Surrogate-model predictions

- cubic Cu₂O(111)/orthorhombic TcP₃(100) stack: ML-estimated r²SCAN+rVV10 ideal work of separation 1.83 J/m2